Q: What does ML-r2SCAN meta-GGA give for MoNi on amorphous ZrO2 with 2 O/nm² between them (remark: a learned potential made the glass; this method failed a lab check)?
A: The effective work function is 4.3 eV.

Task: estimate the ML-r2SCAN meta-GGA result for monoclinic Ge$_{2}$PSb$_{6}$ in C2/c.
Answer: bulk modulus K 31 GPa